These calculated values have been blurred a little, so none is exact

When manganese hopping between interstitial positions in gallium(III) phosphide (F-43m, cubic) (zinc-blende, +2 charge state, unpaired electrons: 5) is calculated with approximate r2SCAN, the migration barrier in all three dimensions is 0.58 eV.